Estimated by a model fitted to DFT

- film of rhombohedral CaGa2As2(11-20) on orthorhombic SnS(100): ML-predicted r2SCAN+rVV10 W_sep 0.46 J/m²